Ce1 P2 S7 Tl2 [Pm] / ML-HSE06 with spin-orbit coupling where it matters, averaged at 300 K, over all directions / mean hole mass in HSE06 11.6 mₑ
Br12 Cs6 In1 Yb1 [Pca21] / ML-r2SCAN+rVV10 / hole mass 12.3 m_e
Be1 P2 Si1 [Pna21] / ML-r2SCAN / hole mass 0.49 m_e
Cs2 Ir1 O4 Sr1 [P2/m] / ML-r2SCAN / hole mass 4.4 m_e
MgB4S7 [Pmn21] / ML-r2SCAN / hole mass 1.51 m_e
SrHf2TaInSi2O13 [P3m1] / ML-r2SCAN / hole mass 5.5 m_e
Cu1 Ge1 In1 S3 [Cmcm] / ML-r2SCAN / hole mass 0.90 m_e
KOsBeH7 [P1] / ML-r2SCAN / hole mass 9.1 m_e
ZrV2O7 [Pnnm] / ML-r2SCAN / hole mass 4.7 m_e
Ca1 Cd3 Na2 O12 Ti3 [P21] / ML-r2SCAN / hole mass 4.6 m_e
Ga2 Ge2 S1 Te2 Zn1 [P-3m1] / ML-r2SCAN+rVV10 / hole mass 0.296 m_e
Fe1 Li4 Nb1 O12 S2 [I-4m2] / ML-r2SCAN+U / hole mass 3.6 m_e
Ba3 P1 Sb2 [P-62m] / ML-r2SCAN+rVV10 / hole mass 0.78 m_e
Al1 Li1 O8 S2 [P21/c] / ML-r2SCAN / hole mass 4.9 m_e
HgIn2Se3Br2 [C2] / ML-r2SCAN+rVV10 / hole mass 1.09 m_e
platinum(IV) sulfate (Pt(SO4)2) [R3] / ML-r2SCAN+U / hole mass 11.9 m_e
Cl2 I1 Ru1 [P3] / ML-r2SCAN+U+rVV10 / hole mass 5.3 m_e
Bi1 O3 Pr1 [R3c] / ML-r2SCAN / hole mass 4.2 m_e
strontium fluoride chloride (SrClF) [P4/nmm] / ML-r2SCAN / hole mass 3.01 m_e
Ca1 Cl8 Na4 Zn1 [Pc] / ML-r2SCAN+rVV10, averaged at 300 K / mean hole mass 6.0 mₑ
Au1 O3 V1 [Imma] / ML-r2SCAN / hole mass 1.04 m_e
Ag2 Cd1 Se3 Sn1 Te1 [Cm] / ML-HSE06 with spin–orbit coupling / hole mass 0.48 m_e
Al1 Ga1 O2 [Pna21] / ML-r2SCAN / hole mass 1.53 m_e
Ba1 O9 Pb2 Si3 [C2/c] / ML-r2SCAN / hole mass 4.2 m_e
Sr2AlTaO6 [Fm-3m] / ML-r2SCAN+rVV10 / hole mass 1.72 m_e
Cs2 F6 Hg1 Pd1 [I4/mmm] / ML-r2SCAN / hole mass 1.77 m_e
O19 Se10 [Pmc21] / ML-r2SCAN / hole mass 7.1 m_e
Mg2NiF6 [P42/mnm] / ML-r2SCAN+U / hole mass 15.4 m_e
As8 H48 Li3 Sb4 Y3 [Pm] / ML-r2SCAN+rVV10 / hole mass 1.51 m_e
Rb2NpI2Br4 [C2/m] / ML-r2SCAN+rVV10 / hole mass 3.7 m_e
Cu3 F2 H6 Ni1 O6 [R-3m] / ML-r2SCAN+U / hole mass 6.7 m_e
O40 Ru1 Sn3 Ti16 [P1] / ML-r2SCAN / hole mass 18.4 m_e